compound & space group & case & functional & remark & result \\
\hline
SrMg$_{3}$SiN$_{4}$ & I4$_{1}$/a & lithium replacing strontium & ML-r2SCAN with HSE06 band edges & further charges may be stable & acceptor ionization energy (0/-) 0.60 eV \\
Ag$_{2}$MgTiSe$_{4}$ (silver magnesium titanium selenide) & I-4 & - & ML-r2SCAN+rVV10 & - & shear modulus μ 9.6 GPa \\